Neural-network predictions for possibly hypothetical materials (not simulated directly):

[ML-r2SCAN with spin–orbit coupling] NaAgHg2Br6 (Pm): CB spin-splitting coefficient α = 0.0934 eV Å
[ML-r2SCAN with spin–orbit coupling] Cd(SeH)Cl (C2/m): CB spin-splitting coefficient α = 0.0000 eV Å
[ML-r2SCAN with spin–orbit coupling] TiZn2Cd6Se2O16 (P21): CB spin-splitting coefficient α = 0.0571 eV Å
[ML-r2SCAN with spin–orbit coupling] NaKSrBr4 (Imma): CB spin-splitting coefficient α = 0.0000 eV Å
[ML-r2SCAN with spin–orbit coupling] ordered FeSn0.5Ge0.5AsSe (P-1): CB spin-splitting coefficient α = 0.0002 eV Å
[ML-r2SCAN with spin–orbit coupling] C3H5NaN4O3S (P21/c): CB spin-splitting coefficient α = 0.0000 eV Å
[ML-r2SCAN with spin–orbit coupling] Rb3UPu2Te6 (C2/m): CB spin-splitting coefficient α = 0.0000 eV Å
[ML-r2SCAN with spin–orbit coupling] ordered Mg2Ge0.5Si0.5 (P4/mmm): CB spin-splitting coefficient α = 0.0000 eV Å